Within ML-r²SCAN+rVV10 with HSE06 band edges, single-layer MoSSe (Se side down) contacted by gold(110) (remark: this method failed a lab check) is found to have an n-type barrier height of 0.74 eV.
Within ML-r²SCAN+rVV10 with HSE06 band edges, single-layer bismuth oxychloride contacted by scandium(10-10) (remark: this method failed a lab check) is found to have an n-type barrier height of 0.46 eV.